* HgBaTe2 in I-42d: ML-r2SCAN+rVV10 shifted to the HSE06 gap n_o(589 nm) 3.55